# Predictions of a model fitted to DFT for real and hypothetical materials

crystal; space group; functional; static permittivity
Li3V(PO4)2; No. 6; ML-r2SCAN+U; 8
K2Cu2GeSe4; P21; ML-DFT-r2SCAN; 10
PbZrO4; No. 65; ML-r2SCAN+U and HSE06; 23
KVTeO6; No. 46; ML-PBEsol+U; 20
Fe3B7O13F; R3c; ML-PBEsol+U; 8
Zn2TiO4; Imma; ML-DFT-r2SCAN; 53
Sr4GeP4; No. 149; ML-DFT-r2SCAN; 15
CsLaYTlS4; R3; ML-r2SCAN+rVV10 and HSE06; 16
CaNb2O6; No. 14; ML-r2SCANh; 31
Ba2Ag2CoO2Se2; No. 139; ML-r2SCAN and PBEsol+U; 21
RbCa2Bi3ClF15; C2/c; ML-DFT-r2SCAN; 16
FeInSiTe4; No. 82; ML-r2SCAN and r2SCAN+rVV10; 14
La3CCrS7; No. 4; ML-r2SCAN and PBEsol+U; 17
BaSc4AgAsSe9; No. 1; ML-r2SCAN and r2SCAN+rVV10; 22
Cs2HoF5; No. 62; ML-r2SCAN and r2SCAN+rVV10; 7
CsSmGeTe4; No. 19; ML-r2SCAN and r2SCAN+rVV10; 11
NaTaWO6; R3; ML-DFT-r2SCAN; 39
Sr3Te2F2; No. 185; ML-DFT-r2SCAN; 11
BaPb2(PO4)2; No. 147; ML-r2SCAN+U and HSE06; 15
Li2B2CO2; No. 166; ML-DFT-PBEsol; 11
Rb4BaSi3O9; Ama2; ML-DFT-r2SCAN; 8
SrCaSe2; R-3m; ML-r2SCAN and r2SCAN+rVV10; 11
Sc6TeO12; No. 148; ML-DFT-r2SCAN; 18
Rb3Co2PaO6; No. 12; ML-r2SCAN+U and HSE06; 13